Formula & Space group & Case & Theory & Remark & Result \\
\hline
CaCd2Te3 & No. 9 & - & ML-HSE06 & - & estimated band gap 2.38 eV \\
SrMg3TiN4 & I41/a & N vacancy & ML-r2SCAN with HSE06 band edges & further charges may be stable & transition level above valence band (0/-1) 3.13 eV \\
junction between Ga0.5625In0.4375P and Al0.1875Ga0.8125As0.75P0.25, coherently strained to (110)-oriented GaAs & - & - & ML-HSE06 + spin-orbit coupling & this method failed a lab check & electron barrier from the first layer into the second 0.03 eV \\
largely disordered Hf3Cr gate electrode on ZrO2, with 4.5 interfacial O atoms per nm² & - & - & ML-r2SCAN & a learned potential made the glass; this method failed a lab check & effective work function 3.53 eV \\